Output of a DFT surrogate:

Formula & Symmetry & Case & Functional & Remark & Result \\
\hline
LiSr$_{2}$ReO$_{6}$ & I4/m & $\mathrm{Va_{O}}$, at the chemical potential limit most favorable to the defect & ML-r²SCAN with HSE06 band edges & further charges may be stable & formation energy (E$_{F}$ = E$_{g}$/2) -1.52 eV \\
Cs$_{3}$Ir$_{2}$H$_{9}$ & R$\bar{3}$c & - & ML-r2SCAN meta-GGA & - & formation energy per atom -0.36 eV atom⁻¹ \\
amorphous Ge47Te34Se19 & - & - & ML-r2SCAN meta-GGA & a learned potential made the glass & static relative permittivity 27.3 \\
non-crystalline HfO$_{2}$-TiO$_{2}$-SiO$_{2}$ (molar ratio 84:11:5) & - & - & ML-r²SCAN with HSE06's shift & a learned potential made the glass; this method failed a lab check & estimated Tauc gap 4.40 eV \\
Nd3Au3Sb4 & I-43d & - & ML-r²SCAN+rVV10 & - & formation energy per atom -1.02 eV atom⁻¹ \\
hexagonal U$_{2}$Mo(11$\bar{2}$1) surface & - & - & ML-DFT-LDA & - & electron work function 4.09 eV \\
ZnC$_{3}$O$_{7}$ & Cc & - & ML-HSE06 hybrid DFT & - & ε$_{∞}$ 2.48 \\
Sr2Sc8Fe2Ga2O3 & I4/mmm & (001) surface & ML-r2SCAN meta-GGA & - & E$_{surf}$ 0.33 J/m^2 \\
CdIn$_{2}$Se$_{2}$S$_{2}$(110) surface & F$\bar{4}$3m & - & ML-r²SCAN+rVV10 & - & valence band maximum below the vacuum level 6.00 eV \\
MnPtAl(10$\bar{1}$8) surface & P6$_{3}$/mmc & - & ML-r2SCAN meta-GGA & - & E$_{surf}$ 1.61 J/m^2 \\
non-crystalline Se$_{66}$Ge$_{24}$Ga$_{10}$ & - & - & an ML model of a learned potential & - & density ρ 4.15 g/cc \\
Ca11Al14O32 & C2 & As on O's site, in the growth that favours it most & ML-r²SCAN with HSE06 band edges & further charges may be stable & formation energy (E$_{F}$ = E$_{g}$/2) 2.47 eV \\
C$_{6}$H$_{12}$PN$_{3}$ & R3m & - & ML-r2SCAN meta-GGA & - & high-frequency dielectric constant ε$_{∞}$ (r2SCAN) 2.62 \\
Y14HfTh3N17 & P-42m & neutral Y vacancy, Y-rich & ML-r2SCAN meta-GGA & - & defect formation enthalpy ΔH$_{f}$ 2.49 eV \\
BaCa$_{2}$ZnF$_{8}$ & Pmmm & - & ML-r2SCAN meta-GGA & - & hole effective mass m$_{h}$* 5.2 m0 \\
InAlP (25% In)/Al$_{0.75}$Ga$_{0.25}$As$_{0.875}$P$_{0.125}$ heterojunction, strained to AlAs$_{0.125}$P$_{0.875}$ (110) & - & - & ML-HSE06+SOC & this method failed a lab check & CBM of Al$_{0.75}$Ga$_{0.25}$As$_{0.875}$P$_{0.125}$ relative to In$_{0.25}$Al$_{0.75}$P 0.09 eV \\